Within ML-r²SCAN, the (001) face of Pt<sub>4</sub>Cu<sub>4</sub>Al (I4/mmm) is found to have a surface energy σ of 1.82 J m-2.
Within ML-r2SCAN+rVV10, Rb6Pu3Cr2I18Cl4 (P1) is found to have a valence-band hole effective mass of 8.3 m_0.
Within ML-r2SCAN with HSE06 band edges, a F substitutional on S in Ba<sub>2</sub>AlAg<sub>5</sub>S<sub>6</sub> (C2/m) (growth conditions giving the lowest defect formation energy) (remark: further charges may be stable) is found to have a formation energy for E<sub>F</sub> in the middle of the band gap of 1.53 eV.
Within ML-HSE, the (001) face of Sb<sub>2</sub>InSe<sub>4</sub>Cl (C2/m) (from the bulk band edges) is found to have an ionization potential (IP) of 6.19 eV.
R-3m NaLuS2(0001) on P63/mmc MoTe2(0001), fit 2 was studied in ML-r2SCAN+rVV10 with HSE06 band edges, where its valence band offset ΔE<sub>v</sub> (positive if lower in MoTe<sub>2</sub>) equals 0.60 eV.
Ba3Ti2O7 (I4/mmm) was studied in ML-PBE0, where its static relative permittivity equals 93.
a film of CdSnP<sub>2</sub>(100) (I-42d) on BaTiO<sub>3</sub>(110) (P4mm), coincidence cell 3 was studied in ML-r2SCAN+rVV10 with HSE06 band edges, where its valence band offset ΔE<sub>v</sub> (positive if lower in BaTiO<sub>3</sub>) equals 2.64 eV.
Within ML-r2SCANh, ZrV<sub>2</sub>O<sub>6</sub> (Pbcn) is found to have a formation energy per atom of -3.03 eV per atom.
Fe<sub>4</sub>Co<sub>4</sub>Pd (P-6) was studied in ML-r²SCAN, where its compression modulus equals 190 GPa.
SrCd<sub>4</sub>O<sub>5</sub> (I4/m) was studied in ML-r²SCAN, where its average lattice thermal conductivity κ<sub>L</sub> at 300 K without isotope scattering (Boltzmann transport equation, r2SCAN) equals 4.9 W/(m·K).
Sr0.5Ca0.5HfO3/KTa0.75Sb0.25O3 on KNbO3(001) was studied in an ML model of a dielectric-dependent hybrid with spin–orbit coupling (remark: this method failed a lab check), where its valence band offset ΔE<sub>v</sub> (positive if lower in KTa<sub>0.75</sub>Sb<sub>0.25</sub>O<sub>3</sub>) equals -0.01 eV.
Within ML-r²SCAN, amorphous Fe66B20Sc14 (remark: a learned potential made the glass) is found to have a density ρ of 6.28 g/cm³.
Within an ML model of a dielectric-dependent hybrid with spin–orbit coupling, the β-Al<sub>1.25</sub>Ga<sub>0.75</sub>O<sub>3</sub>/β-Al<sub>0.5</sub>In<sub>0.25</sub>Ga<sub>1.25</sub>O<sub>3</sub> heterojunction (substrate: β-Al<sub>0.75</sub>In<sub>0.5</sub>Ga<sub>0.75</sub>O<sub>3</sub>(010)) (remark: this method failed a lab check) is found to have a valence band offset ΔE<sub>v</sub> (positive if lower in β-Al<sub>0.5</sub>In<sub>0.25</sub>Ga<sub>1.25</sub>O<sub>3</sub>) of -0.15 eV.
Mg<sub>4</sub>As<sub>2</sub>Se (Fd-3m) was studied in ML-HSEsol, where its ε<sub>∞</sub> equals 6.14.
Within ML-r²SCAN, amorphous Y86Zn10Al4 oxide (remark: a learned potential made the glass) is found to have a DC dielectric constant of 17.9.
Within ML-r²SCAN, La4Fe2N (C2/m) is found to have a predicted bandgap of 0.00 eV.
Nb<sub>3</sub>Pb/Ge(100) was studied in ML-r²SCAN, where its interfacial energy σ equals 0.45 J m-2.
monolayer SnSe2 on Al(110) was studied in ML-r2SCAN+rVV10, where its rigid work of separation equals 5.99 J m-2.
Within ML-r²SCAN, Ca on 3C-SiC(001) is found to have an interfacial energy σ of 1.11 J m-2.
K<sub>2</sub>Rb<sub>2</sub>ZrZnCl<sub>10</sub> (P-1) was studied in ML-r2SCAN+rVV10, where its formation energy per atom equals -2.12 eV per atom.
Within ML-r²SCAN, Ra and Zn on each other's sites in RaZnPH (P4/nmm) (charge: 0) is found to have an energy required to interchange two atoms on nearby lattice sites of 5.01 eV.
Within ML-vdW-DF-cx, LaNbSi (P4/nmm) is found to have a formation energy per atom of -0.54 eV per atom.
Within ML-r²SCAN, amorphous S91Si9 oxide (remark: a learned potential made the glass) is found to have a DC dielectric constant of 5.80.
a-As<sub>53</sub>S<sub>27</sub>Ga<sub>13</sub>Si<sub>7</sub> was studied in ML-r2SCAN+D3 (remark: a learned potential made the glass), where its formation energy equals -0.20 eV per atom.